Values estimated by a neural network:

With ML-r²SCAN+rVV10, we obtain for bcc Na(110)/cubic BP(110) (remark: this method failed a lab check) a work of separation per unit area of 1.18 J m-2.